* MnN<sub>4</sub>SrTi<sub>2</sub> [Cmcm, no. 63]: ML-DFT-HSE06 predicted VBM–CBM gap 0.05 eV
* Br<sub>4</sub>Gd<sub>3</sub>LaO<sub>4</sub> [Amm2, no. 38]: ML-DFT-HSE06 predicted VBM–CBM gap 5.39 eV
* BeCP2 [I-42d]: ML-DFT-HSE06 predicted VBM–CBM gap 1.56 eV
* O<sub>5</sub>PmScSi [Pbca, no. 61]: ML-DFT-HSE06 (remark: 4f levels left out) predicted VBM–CBM gap 6.34 eV
* AgAlBe<sub>2</sub>Te<sub>4</sub> [I-42m, no. 121]: ML-DFT-HSE06 predicted VBM–CBM gap 2.38 eV
* BeRbSb [P6<sub>3</sub>/mmc, no. 194]: an ML model of an optimally tuned hybrid with spin-orbit coupling predicted VBM–CBM gap 1.70 eV
* BiVZr<sub>2</sub> [I4/mcm, no. 140]: ML-DFT-HSE06 predicted VBM–CBM gap 0.00 eV
* BLa<sub>3</sub>Se<sub>6</sub> [Cmc2<sub>1</sub>, no. 36]: ML-DFT-HSE06 predicted VBM–CBM gap 2.32 eV
* BiK<sub>3</sub>Pu<sub>2</sub>S<sub>6</sub> [C2/m, no. 12]: ML-DFT-HSE06 predicted VBM–CBM gap 2.66 eV
* Cs5Be20Nb3Sb2O35 [P63/mmc]: ML-DFT-HSE06 predicted VBM–CBM gap 4.91 eV
* O<sub>4</sub>STi [Fmmm, no. 69]: ML-DFT-HSE06 predicted VBM–CBM gap 2.47 eV
* CrGd<sub>2</sub>O<sub>8</sub>Si [I-4m2, no. 119]: ML-DD-RSH-CAM predicted VBM–CBM gap 4.69 eV
* Bi<sub>5</sub>SbSr<sub>8</sub> [I-4, no. 82]: ML-DFT-HSE06 predicted VBM–CBM gap 0.00 eV
* Ca<sub>8</sub>S<sub>2</sub>Se<sub>4</sub>SnTe<sub>4</sub> [P2<sub>1</sub>/m, no. 11]: ML-HSE06+D3 predicted VBM–CBM gap 0.66 eV
* B<sub>3</sub>Ba<sub>4</sub>KN<sub>6</sub> [Im-3m, no. 229]: ML-DD-RSH-CAM predicted VBM–CBM gap 4.04 eV
* CsAgZnTe2 [I-4m2]: ML-DFT-HSE06 predicted VBM–CBM gap 1.78 eV
* Cu<sub>2</sub>Ni<sub>3</sub>O<sub>8</sub>Sr [P4<sub>3</sub>32, no. 212]: ML-DFT-HSE06 predicted VBM–CBM gap 0.16 eV
* CaMo2O7 [Pa-3]: ML-DFT-HSE06 predicted VBM–CBM gap 5.49 eV
* F<sub>8</sub>HgLi<sub>2</sub>Zr [Pnnm, no. 58]: ML-G0W0 with spin-orbit coupling predicted VBM–CBM gap 7.25 eV
* Ge<sub>2</sub>MgPt<sub>2</sub>Ta [Pm, no. 6]: ML-DFT-HSE06 predicted VBM–CBM gap 0.00 eV
* Be<sub>9</sub>Mo<sub>2</sub>N<sub>10</sub> [R3, no. 146]: an ML model of an optimally tuned hybrid with spin-orbit coupling predicted VBM–CBM gap 3.08 eV
* NOsSe [P2<sub>1</sub>/c, no. 14]: ML-DD-RSH-CAM with spin-orbit coupling predicted VBM–CBM gap 0.88 eV
* BeGe<sub>2</sub>Si<sub>5</sub> [P-4m2, no. 115]: ML-DFT-HSE06 predicted VBM–CBM gap 0.87 eV
* F<sub>5</sub>La<sub>3</sub>O<sub>2</sub> [Pnma, no. 62]: ML-DFT-HSE06 predicted VBM–CBM gap 7.08 eV
* ZrAl4C4 [R3m]: ML-DFT-HSE06 predicted VBM–CBM gap 0.28 eV
* KNO<sub>3</sub>Os [Pnma, no. 62]: ML-DFT-HSE06 predicted VBM–CBM gap 4.22 eV
* MgZnGe2P4 [Fdd2]: ML-GW (G₀W₀@r2SCAN) predicted VBM–CBM gap 2.10 eV
* INiO<sub>6</sub>Pb [P312, no. 149]: ML-DFT-HSE06 predicted VBM–CBM gap 1.23 eV
* Eu2C2Se [C2/c]: ML-DFT-HSE06 predicted VBM–CBM gap 0.55 eV
* CdInAsS [Pc]: ML-DD-RSH-CAM with spin-orbit coupling predicted VBM–CBM gap 1.15 eV
* CeRbS<sub>2</sub> [R-3m, no. 166]: ML-GW (G₀W₀@HSE06) predicted VBM–CBM gap 3.14 eV
* Ge3Mo2O12 [C2/c]: ML-DFT-HSE06 predicted VBM–CBM gap 3.56 eV